BiSbO4(OH)2 (P1); ML-DFT-r2SCAN; absolute infrared intensity of the most intense band 1862 km/mol